amorphous As19Sn8Te43Se30 by ML-r2SCAN with HSE06's shift (remark: a learned potential made the glass; this method failed a lab check) → predicted Tauc gap 0.77 eV
amorphous aluminum zirconium oxynitride (Zr/(Al+Zr) = 0.39, N/(N+O) = 0.8) by ML-r2SCAN with HSE06's shift (remark: a learned potential made the glass; this method failed a lab check) → predicted Tauc gap 3.24 eV
amorphous Zn0.59Ge0.3Ti0.11O1.41 by ML-r2SCAN with HSE06's shift (remark: a learned potential made the glass; this method failed a lab check) → predicted Tauc gap 3.55 eV
amorphous Cr62Nb30P8 oxide by ML-r2SCAN with HSE06's shift (remark: a learned potential made the glass; this method failed a lab check) → predicted Tauc gap 3.79 eV